A fitted model's guesses for known or invented materials (not simulated directly)

* Bi2RuO5(O2) in P-1: ML-HSE06 hybrid DFT estimated band gap 0.52 eV